ML estimates for real and hypothetical materials:

ML-r2SCAN with HSE06 band edges predicts that Zr$_{2}$Rh on top of InGaP$_{2}$(001) (remark: this method failed a lab check) has a Schottky barrier Φ$_{n}$ of 0.7 eV.
ML-r2SCAN with HSE06 band edges gives MoB on top of SiGe(110) (remark: this method failed a lab check) a Schottky barrier Φ$_{n}$ of 0.6 eV.
ML-r2SCAN with HSE06 band edges predicts that PdIr on top of ZnO(0001) (remark: this method failed a lab check) has a Schottky barrier Φ$_{n}$ of 0.7 eV.
ML-r2SCAN with HSE06 band edges predicts that SrSi on top of β-Ga$_{2}$O$_{3}$(100) (remark: this method failed a lab check) has a Schottky barrier Φ$_{n}$ of -0.1 eV.
ML-r2SCAN with HSE06 band edges predicts that EuSi$_{2}$ on top of GaSb(001) (remark: this method failed a lab check) has a Schottky barrier Φ$_{n}$ of 0.2 eV.
ML-r2SCAN with HSE06 band edges gives HfPd$_{3}$ on top of ZnSe(001) (remark: this method failed a lab check) a Schottky barrier Φ$_{n}$ of 1.0 eV.
ML-r2SCAN with HSE06 band edges predicts that CuS2 on 4H-SiC(0001) (remark: this method failed a lab check) has a Schottky barrier Φ$_{n}$ of 0.7 eV.
ML-r2SCAN with HSE06 band edges gives BePd on Si(001), with segregated B (remark: this method failed a lab check) a Schottky barrier Φ$_{n}$ of 0.7 eV.